Estimates for ideal, clean interfaces

Task: estimate the surrogate r2SCAN+rVV10 result for cubic SrHg (100) on a rhombohedral RbTbSe2 (10-11) substrate (remark: this method failed a lab check: work of separation).
Answer: work of separation 0.8 J/m²

Task: estimate the surrogate r2SCAN+rVV10 result for cubic LaRh2 (110) on a cubic GaAs (100) substrate (remark: this method failed a lab check: work of separation).
Answer: work of separation 2.8 J/m²

Q: What does surrogate r2SCAN+rVV10 give for P-3m1 Ba5Nb4O15(0001) on Fm-3m PbF2(111)?
A: The work of separation is 0.4 J/m².

Task: estimate the surrogate r2SCAN+rVV10 result for cubic CoAl (110) on a cubic TbNiSb (110) substrate (remark: this method failed a lab check: work of separation).
Answer: work of separation 2.5 J/m²

Q: What does surrogate r2SCAN+rVV10 give for pyrite-type PtAs2 (110) on a tetragonal SrS2 (112) substrate?
A: The work of separation is 1.1 J/m².

Task: estimate the surrogate r2SCAN+rVV10 result for face-centered cubic Rh (111) on a hexagonal Ti2InN (0001) substrate.
Answer: work of separation 6.1 J/m²

Task: estimate the surrogate r2SCAN+rVV10 result for P63/mmc TaS2(0001) on Cmcm Sr3Sn2O7(100) (remark: this method failed a lab check: work of separation).
Answer: work of separation 0.6 J/m²

Task: estimate the surrogate r2SCAN+rVV10 result for face-centered cubic Pb (100) on a tetragonal Ta2Ni (110) substrate.
Answer: work of separation 2.6 J/m²

Q: What does surrogate r2SCAN+rVV10 give for Cu3Au(111) on N-ended MoN(11−20) (δ-MoN structure) (remark: this method has passed no lab check, and failed one on pairs that react)?
A: The work of separation is 1.7 J/m².

Q: What does surrogate r2SCAN+rVV10 give for monoclinic Ga2Se3 (010) on a rhombohedral LaAlO3 (11-20) substrate?
A: The work of separation is 0.9 J/m².

Task: estimate the surrogate r2SCAN+rVV10 result for orthorhombic SiS2 (010) on a cubic GaP (100) substrate.
Answer: work of separation 0.3 J/m²

Q: What does surrogate r2SCAN+rVV10 give for monoclinic Al2O3 (100) on an orthorhombic FeSe2 (101) substrate?
A: The work of separation is 0.4 J/m².

Q: What does surrogate r2SCAN+rVV10 give for cubic NbC (100) on a tetragonal CoGa3 (001) substrate?
A: The work of separation is 2.2 J/m².

Q: What does surrogate r2SCAN+rVV10 give for tetragonal TiAl3 (101) on an orthorhombic BaAg2 (011) substrate?
A: The work of separation is 1.8 J/m².

Task: estimate the surrogate r2SCAN+rVV10 result for cubic SrPd2 (111) on a hexagonal Zr (0001) substrate.
Answer: work of separation 2.5 J/m²

Task: estimate the surrogate r2SCAN+rVV10 result for trigonal Sc2C (01-11) on a cubic ZrRh3 (100) substrate.
Answer: work of separation 3.9 J/m²